ML-r²SCAN+rVV10 gives the (001) surface of Rh2ScAlTe4 (I-4) (from the bulk band edges) an EA of 4.41 eV.